Compound  Theory  Remark  Work of separation [J/m²]
Ag(001) coating on KBr(110) (rock salt type)  ML-r²SCAN+rVV10  this method failed a lab check  0.41